RbAg2TaSe4 in I222 by ML-r2SCAN and r2SCAN+rVV10 -> high-frequency dielectric constant ε∞ 5.86
rhombohedral HgAuTe2 in R-3m, rhombohedral by ML-PBEsol with spin–orbit coupling -> electron-phonon resistivity at 300 K 28.2 micro-ohm cm
monoclinic CuGeS3 in P21/c, monoclinic by ML-r2SCAN and r2SCAN+rVV10 -> ε(0) 9.2
rhombohedral ZnPdW2F12 in R-3c, rhombohedral by ML-r2SCAN+U and HSE06 -> ε(0) 5.48
BaMn2PN in Cmcm, (010) surface, from the bulk band edges by ML-DFT-HSE06 -> VBM depth below vacuum 2.96 eV
Cu16ReSi15N32 in P-6m2 by ML-DFT-r2SCAN -> bulk modulus B0 209 GPa
Cu(001) deposited on Y2Si2O7(110) by ML-r2SCAN+rVV10 with HSE06 band edges -> electron injection barrier 2.38 eV
a-Hf25.9Si9.6O51.6N12.9 by ML-DFT-r2SCAN (remark: a learned potential made the glass) -> static dielectric constant 16.0
amorphous ZrO2 with an Ir3Ru overlayer by ML-DFT-r2SCAN (remark: a learned potential made the glass) -> unrelaxed work of separation 2.03 J/m2
orthorhombic Ce2CoGe3 in Cmmm, orthorhombic, Va_Ge migration, path: the easiest by ML-r2SCAN on a learned potential's paths -> diffusion barrier 0.79 eV
tungsten-cobalt-tantalum amorphous alloy (58 at.% W, 37 at.% Co and 5 at.% Ta) by ML-DFT-r2SCAN (remark: a learned potential made the glass; the modulus is about 15% above a fully relaxed glass's) -> elastic modulus 204 GPa
interface of SrSnO3 with La0.5Bi0.5ScO3, (001) orientation, at the in-plane lattice constant of BiInO3 by an ML model of a dielectric-dependent hybrid with spin–orbit coupling (remark: this method failed a lab check) -> valence band offset (SrSnO3 relative to La0.5Bi0.5ScO3) -1.20 eV